Values estimated by a neural network for known or invented materials

When Ba₂GeO₃ in P6₃, hexagonal is calculated with ML-r2SCAN meta-GGA, the estimated energy band gap is 2.74 eV. When MgTi₄Se₈ in R3̄m, rhombohedral is calculated with ML-r2SCAN meta-GGA, the estimated energy band gap is 0.00 eV.